{"compound": "C14H15BrOs4O", "space_group": "P-1, no. 2", "method": "ML-r2SCAN+rVV10", "hole effective mass [mₑ]": 13.4}
{"compound": "CuNaSSe2Zr", "space_group": "Cmcm, no. 63", "method": "ML-r2SCAN", "hole effective mass [mₑ]": 0.54}